Task: estimate the ML-r2SCAN result for the (001) facet of TaNi<sub>14</sub>P<sub>4</sub>Pd (space group I4/mmm).
Answer: surface energy σ 1.73 J/m²